- junction between AlAs0.875P0.125 and AlAs grown on AlAs0.0625P0.9375(110): ML-HSE06 with spin–orbit coupling (remark: this method failed a lab check) hole barrier from the first layer into the second -0.08 eV
- junction between Al0.6875Ga0.3125Sb and In0.75Al0.1875Ga0.0625As0.75Sb0.25 grown on In0.0625Al0.9375As(001): ML-HSE06 with spin–orbit coupling (remark: this method failed a lab check) hole barrier from the first layer into the second 0.31 eV
- junction between Al0.3125Ga0.6875As0.625P0.375 and In0.0625Al0.9375As grown on InP(001): ML-HSE06 with spin–orbit coupling (remark: this method failed a lab check) hole barrier from the first layer into the second 0.31 eV
- junction between In0.625Al0.375As0.3125P0.6875 and Zn0.125Cd0.4375Mg0.4375S grown on GaAs(001): ML-HSE06 with spin–orbit coupling (remark: this method failed a lab check) hole barrier from the first layer into the second 1.51 eV
- junction between Hg0.5625Zn0.4375Se and Hg0.1875Mg0.8125Se grown on GaSb(001): ML-HSE06 with spin–orbit coupling (remark: this method failed a lab check) hole barrier from the first layer into the second 0.71 eV
- junction between MgS0.5625Te0.4375 and In0.5Al0.125Ga0.375As grown on InP(001): ML-HSE06 with spin–orbit coupling (remark: this method failed a lab check) hole barrier from the first layer into the second -0.82 eV
- junction between In0.3125Ga0.6875As and ZnS0.1875Se0.8125 grown on In0.1875Ga0.8125As(001): ML-HSE06 with spin–orbit coupling (remark: this method failed a lab check) hole barrier from the first layer into the second 0.93 eV
- junction between Hg0.6875Cd0.3125Te and In0.25Al0.75Sb grown on CdTe(001): ML-HSE06 with spin–orbit coupling (remark: this method failed a lab check) hole barrier from the first layer into the second -0.06 eV
- junction between Al0.1875Ga0.8125As and Al0.9375Ga0.0625As grown on GaAs(001): ML-HSE06 with spin–orbit coupling (remark: this method failed a lab check) hole barrier from the first layer into the second 0.44 eV
- junction between In0.125Ga0.875P and Zn0.8125Mg0.1875S0.125Se0.875 grown on GaAs(001): ML-HSE06 with spin–orbit coupling (remark: this method failed a lab check) hole barrier from the first layer into the second 0.75 eV
- junction between ZnSe0.4375Te0.5625 and GaAs0.3125Sb0.6875 grown on GaSb(001): ML-HSE06 with spin–orbit coupling (remark: this method failed a lab check) hole barrier from the first layer into the second -0.79 eV
- In0.5Ga0.5P/Al0.25Ga0.75As0.625Sb0.375 on In0.6875Ga0.3125P(001): ML-HSE06 with spin–orbit coupling (remark: this method failed a lab check) hole barrier from the first layer into the second -0.73 eV